Estimates for ideal, clean interfaces

compound  theory  remark  work of separation [J/m²]
interface between Re (0001) and NiGe (210)  surrogate r2SCAN+rVV10  this method has passed no lab check, and failed one on pairs that react  3.2
ZrTe5 (021) (Cmcm) deposited on YSi2 (10-11) (P6/mmm)  surrogate r2SCAN+rVV10  -  0.8
interface between Cr (110) and rutile-type GeO2 (100)  surrogate r2SCAN+rVV10  this method failed a lab check: a work of adhesion's change between two substrates  3.6
Nb2AlC (0001) (P6_3/mmc) deposited on MoO2 (100) (P2_1/c)  surrogate r2SCAN+rVV10  -  3.3